Properties predicted by machine learning for real and hypothetical materials:

We ran ML-r2SCAN+rVV10 on Hg3S2BrCl (C2/m, monoclinic) and found that its cohesive energy with spin-orbit coupling is 2.0 eV/atom.